Surrogate-model predictions

Fm-3m Rh(111) on P-31m SrSb2O6(10-12) was studied in ML-r²SCAN+rVV10 (remark: this method failed a lab check: work of separation), where its work of separation equals 1.48 J/m².